Neural-network predictions for possibly hypothetical materials.

ZrO2–P2O5 glass (91.9 mol% ZrO2, 8.1 mol% P2O5) by ML-r²SCAN+rVV10 (remark: a learned potential made the glass) => formation energy E_f -3.48 eV atom⁻¹
amorphous Fe83Co17 oxide by ML-r²SCAN+rVV10 (remark: a learned potential made the glass) => formation energy E_f -1.90 eV atom⁻¹
amorphous Ta56Ti20B19Hf5 oxide by ML-r²SCAN+rVV10 (remark: a learned potential made the glass) => formation energy E_f -3.01 eV atom⁻¹
Ga23Te18S59 glass (at.%) by ML-r²SCAN+rVV10 (remark: a learned potential made the glass) => formation energy E_f -0.34 eV atom⁻¹
glassy Ti64Co17Ta2B17 (at.%) by ML-DFT-r2SCAN (remark: a learned potential made the glass) => formation energy E_f -0.19 eV atom⁻¹
Pb66Mg30Se4 glass (at.%) by ML-r²SCAN+rVV10 (remark: a learned potential made the glass) => formation energy E_f -0.12 eV atom⁻¹
glassy W61Fe35Sr4 (at.%) by ML-DFT-r2SCAN (remark: a learned potential made the glass) => formation energy E_f 0.45 eV atom⁻¹
PbO–Al2O3 glass (67.5 mol% PbO, 32.5 mol% Al2O3) by ML-r²SCAN+rVV10 (remark: a learned potential made the glass) => formation energy E_f -2.27 eV atom⁻¹
Ni61Si9N30 glass (at.%) by ML-DFT-r2SCAN (remark: a learned potential made the glass) => formation energy E_f 0.03 eV atom⁻¹
HfO2–SiO2–BaO–La2O3 glass (44.8 mol% HfO2, 26 mol% SiO2, 25 mol% BaO, 4.2 mol% La2O3) by ML-r²SCAN+rVV10 (remark: a learned potential made the glass) => formation energy E_f -3.48 eV atom⁻¹
amorphous Ge21Sb18Se31Te30 by ML-r²SCAN+rVV10 (remark: a learned potential made the glass) => formation energy E_f -0.07 eV atom⁻¹
Zr30Ti19Sb22Se29 glass (at.%) by ML-r²SCAN+rVV10 (remark: a learned potential made the glass) => formation energy E_f -0.81 eV atom⁻¹
In2O3–SnO2–ZnO–SiO2 glass (22 mol% In2O3, 41.5 mol% SnO2, 28 mol% ZnO, 8.5 mol% SiO2) by ML-r²SCAN+rVV10 (remark: a learned potential made the glass) => formation energy E_f -1.83 eV atom⁻¹
amorphous Si69B25Ge6 oxide by ML-r²SCAN+rVV10 (remark: a learned potential made the glass) => formation energy E_f -2.80 eV atom⁻¹
Zr46Si54 glass (at.%) by ML-DFT-r2SCAN (remark: a learned potential made the glass) => formation energy E_f -0.62 eV atom⁻¹
Hf0.78Zr0.12La0.1O0.98N0.65 glass by ML-r²SCAN+rVV10 (remark: a learned potential made the glass) => formation energy E_f -2.90 eV atom⁻¹